Machine-learning estimates, not calculations

When R3m ZrCl2(0001) covered by P4/nmm LaSF(101) is calculated with ML-estimated r²SCAN+rVV10, the ideal work of separation (W_sep) is 0.2 J m-2. We ran ML-estimated r²SCAN+rVV10 on Fm-3m PbSe(100) covered by P4132 Ta3Al2C(100) (remark: this method failed a lab check: work of separation) and found that its ideal work of separation (W_sep) is 1.7 J m-2. When Fm-3m ScN(100) covered by F-43m GaP(110) is calculated with ML-estimated r²SCAN+rVV10, the ideal work of separation (W_sep) is 0.6 J m-2. We ran ML-estimated r²SCAN+rVV10 on P4/nmm CaHCl(001) covered by P21/c Pd7Se2(001) (remark: this method failed a lab check: work of separation) and found that its ideal work of separation (W_sep) is 0.5 J m-2.